Surrogate-model predictions

1. wurtzite GaN, Zr-on-Ga substitution and a single Sc atom replacing Ga side by side: ML-HSE06 binding energy (positive if they attract) (between neutral defects) 0.09 eV
2. monoclinic ZrO2, nearest-neighbor pair of interstitial manganese and tellurium replacing an oxygen atom: ML-predicted HSE06 energy gain upon Te_O(+4) + Mn_i(+4) → Te_O–Mn_i(+8) -2.14 eV
3. A-type La2O3, 1NN complex of Zr at a site normally held by La with substitutional Sn on the La site: estimated HSE06 pair binding energy for a Fermi level at the conduction band's bottom 0.34 eV
4. HfZrO4 (Pc), complex of a La_Zr substitution and an extra, interstitial O atom, an ordered alloy: ML-HSE06 association energy for La_Zr(-1) + O_i(0) → La_Zr–O_i(-1) 0.46 eV
5. wurtzite AlN, V_Al-V_Al complex: surrogate HSE06 stabilization energy of the pair in v_Al(-1) + v_Al(0) → v_Al–v_Al(-1) 0.78 eV
6. monoclinic HfO2, copper replacing a hafnium atom paired with a V_O vacancy: ML-estimated HSE06 binding energy with the Fermi level at the host's own trapped hole's level 0.79 eV
7. α-quartz SiO2, silicon vacancy paired with a fluorine atom at an interstitial site: ML-estimated HSE06 binding energy (attraction positive) for v_Si(-4) + F_i(-1) → v_Si–F_i(-5) -1.56 eV
8. rhombohedral LaAlO3, one Zr atom in place of a host Al atom immediately neighbouring substitutional Ca on the La site: surrogate HSE06 binding energy for E_F pinned at mid-gap 0.26 eV
9. h-boron nitride, boron-site titanium next to a vanadium interstitial defect: ML-estimated HSE complex binding energy for EF at the CBM (isolated defects minus complex) 1.44 eV
10. zinc-blende SiGe, Bi in place of one Si atom paired with Na on the Si site, an ordered alloy: estimated HSE06 binding energy (positive if they attract) (Bi_Si(+1) + Na_Si(-1) → Bi_Si–Na_Si(0)) 0.49 eV
11. α-quartz GeO2, nearest-neighbour pair of Ti substituting for Ge and a vacant Ge site: ML-predicted HSE06 complex binding energy for total charge 0 1.07 eV
12. β-Ga2O3 (C2/m), nearest-neighbor pair of a Li interstitial and a K atom at an interstitial site: estimated HSE06 pair binding energy (K_i(+1) + Li_i(+1) → K_i–Li_i(+2)) -0.19 eV
13. θ-Al2O3 (C2/m), Cl-on-O substitution and the Be_Al substitutional defect side by side: ML-estimated HSE06 binding energy (positive if they attract) (Be_Al(-1) + Cl_O(+1) → Be_Al–Cl_O(0)) 1.67 eV
14. crystalline InGaZnO4, with Ga and Zn ordered in rows, Lu on Zn's site next to a vacancy of O: ML-predicted HSE06 binding energy (positive if they attract) (Lu_Zn(+1) + v_O(+2) → Lu_Zn–v_O(+3)) -0.75 eV
15. C (Fd-3m), P_C-N_i pair: surrogate HSE06 pair binding energy (P_C(0) + N_i(-1) → P_C–N_i(-1)) 1.56 eV
16. 4H-SiC (P63mc), 1NN complex of a vacancy left by a missing C atom with substitutional Bi on the Si site: ML-estimated HSE06 binding energy (Fermi level at mid-gap) 2.31 eV
17. cubic Y2O3 (Ia-3), Zn at a site normally held by Y as a nearest neighbour of substitutional Sb on the Y site: ML-predicted HSE06 binding energy (positive if they attract) (Sb_Y(-2) + Zn_Y(-1) → Sb_Y–Zn_Y(-3)) -0.01 eV
18. diamond cubic Si, Au in place of one Si atom next to Pd replacing a Si atom: ML-estimated HSE06 binding energy of the complex formed via Au_Si(-1) + Pd_Si(-1) → Au_Si–Pd_Si(-2) 1.37 eV
19. cubic GaP, substitutional Cu on the Ga site directly beside one O atom in an interstitial position: surrogate HSE06 fixed-charge binding energy for Cu_Ga(-2) + O_i(0) → Cu_Ga–O_i(-2) 0.07 eV
20. hafnon (HfSiO4), Be on Hf's site next to Ge on Hf's site: ML-estimated HSE06 binding energy of the pair in charge state +2 0.31 eV
21. anatase (TiO2), Ba on Ti's site next to Lu on Ti's site: ML-predicted HSE06 binding energy of the complex formed via Ba_Ti(+1) + Lu_Ti(0) → Ba_Ti–Lu_Ti(+1) 0.28 eV
22. germanium, H_i defect paired with substitutional Te on the Ge site at nearest-neighbour distance: ML-HSE06 binding energy (positive if they attract) (between neutral defects) 1.82 eV
23. zinc-blende ZnSe, Li_Zn-C_i pair: ML-predicted HSE06 binding energy (positive if they attract) (Li_Zn(-1) + C_i(0) → Li_Zn–C_i(-1)) 0.41 eV
24. sinoite (Si2N2O), Re-on-Si substitution with one S atom in place of a host O atom as its nearest neighbour: ML-HSE06 pair binding energy (Re_Si(-1) + S_O(0) → Re_Si–S_O(-1)) 1.07 eV
25. fluorite CaF2, Hf on Ca's site next to interstitial F: ML-predicted HSE06 binding energy of the pair in charge state -1 0.35 eV
26. cuprite (copper(I) oxide), I replacing O adjacent to vanadium in an interstitial position: surrogate HSE06 association energy (energy cost of separating the pair) for I_O⁺ + vanadiumᵢ²⁺ ⇌ (I_O-vanadiumᵢ)³⁺ -0.83 eV